The room-temperature ML-estimated thermal conductivity of NiCd2P2 (P-3m1, trigonal) comes to 29.2 W/(m K).